Approximate values: calculated results with some random noise added.

Using approximate HSE, we find that the conduction band offset (Si0.5Ge0.5 less Si) for the heterojunction formed by Si0.5Ge0.5 on (001)-oriented Si (remark: the alloy is an ordered stand-in) is 0.12 eV.
[approximate r2SCAN with HSE06 band edges] The electron barrier for TiIr3/InGaP2(110) (remark: this method failed its lab check) is 0.57 eV.
Next is P on Si's site next to interstitial H in alpha-quartz SiO2 (P3221), where approximate HSE puts the metastable transition level below conduction band (+1/0) at 5.42 eV.
The predicted lowest energy found relative to the nearest pair (charge -1, 4.7 Å apart) for V(Mg)–F(O) in rock-salt MgO, using approximate r²SCAN, is 0.51 eV.
Applied to single-layer α-In2Se3 (octahedral indium down)/cobalt(0001) (remark: the sheet didn't stay whole; this method failed a lab check: a barrier's change between two contacts, against spectra), approximate r2SCAN+rVV10 with HSE06 band edges gives the hole barrier as about 1.79 eV.
The entry for the Zn-on-Al or Zn-on-In substitutional defect at the interface of In0.5Al0.5As on (001) InP (0.72×10¹⁴ cm⁻²) records the approximate r²SCAN segregation energy (from the interior of In0.5Al0.5As) as 0.0 eV.
In the approximate r²SCAN description of N on O's site next to Zn on Ga's site in beta-Ga2O3 (C2/m), the transition level above valence band (+3/+2) is 0.41 eV.
For substitutional As on Ge or Si sites at the Si0.5Ge0.5/Si(110) interface (1.19×10¹⁴ cm⁻²) (remark: the alloy is an ordered stand-in), approximate r²SCAN gives the partition energy (inside Si0.5Ge0.5 less inside Si) as about -0.08 eV.
Our approximate HSE estimate of the metastable transition level below conduction band (-1/-2) for N(i)–S(N) in wurtzite AlN (P6_3mc) (remark: the host may rearrange around S_N–N_i(-2)) is about 1.00 eV.
Going by approximate r²SCAN, the top of the highest hop in which the guest moves for Se-vacancy-assisted migration of Se-site Cl in zinc-blende ZnSe (charge state +3) (remark: The guest and the vacancy have formal charges of one sign, so they may repel, and be kept together only by the definition) should be 0.1 eV.
For a system consisting of diffusion of interstitial Na in rutile GeO2 (charge state +1), the approximate r²SCAN upper bound on the migration barrier (in all three dimensions) is 3.52 eV.
